Output of a DFT surrogate for possibly hypothetical materials (not first-principles results).

With ML-r²SCAN+rVV10, we obtain for La6SbAs2S3 (C2/m) a ρλ of 25.0 ×10⁻¹⁶ Ω m².
Calculations on Ca2TiNi16AsAu3 (R3m) with ML-DFT (r2SCAN) yield a ρλ of 17.4 ×10⁻¹⁶ Ω m².
Calculations on AgNb5Ru6 (Immm) with ML-DFT (r2SCAN) yield a ρλ of 17.5 ×10⁻¹⁶ Ω m².
With ML-DFT (r2SCAN), we obtain for Hf2V2GaNi3Pd10 (P-4m2) a ρλ of 25.7 ×10⁻¹⁶ Ω m².
Calculations on NiCuZnGa (P4mm) with ML-DFT (r2SCAN) yield a ρλ of 7.9 ×10⁻¹⁶ Ω m².
Calculations on V5W2Pt (I4/mmm) with ML-DFT (r2SCAN) yield a ρλ of 11.8 ×10⁻¹⁶ Ω m².
Calculations on Ta5Ga3B (P6_3/mcm) with ML-DFT (r2SCAN) yield a ρλ of 24.8 ×10⁻¹⁶ Ω m².
Calculations on SrAs2 (P2_1/m) with ML-r²SCAN+rVV10 yield a ρλ of 364 ×10⁻¹⁶ Ω m².